At the ML model of a dielectric-dependent hybrid + spin-orbit coupling level, the junction between KTaO3 and LaGaxSc1−xO3 (x = 0.5) grown on Ba0.5Pb0.5TiO3(001) (remark: this method failed a lab check) shows a VBM of KTaO3 relative to LaGa0.5Sc0.5O3 of -0.1 eV.
At the ML model of the study of adsorption in HSE06 (starting from r²SCAN's structures) level, a monoclinic Nb6TaN2(2 0 -1) slab (space group C2/m) shows a DFT-HSE06 adsorption energy of atomic hydrogen of -1.2 eV.
According to ML-r²SCAN+U, monoclinic GaVO4 (space group P21) has a shear modulus G of 12 GPa.
At the ML-PBEsol level, orthorhombic ScPtIn (space group Pnma) shows an electrical resistivity at 300 K of 40 μΩ-cm.
At the ML-r²SCAN+rVV10 level, trigonal SnS2(0001) covered by cubic CuI(110) (remark: this method failed a lab check) shows a separation work of 0.1 J/m2.
According to ML-r²SCAN+rVV10, glassy Si32.6Y6.2O34.2N26.9 (remark: a learned potential made the glass) has an elastic modulus (E) of 138 GPa.
According to ML-r²SCAN, a tetragonal SrCoIr3(1 1 0) slab (space group I4mm) has an E_vac − E_F of 3.7 eV.
According to ML-r²SCAN+rVV10, bilayer PdBr2 (remark: this method failed a lab check) has an interfacial work of separation of 0.26 J/m2.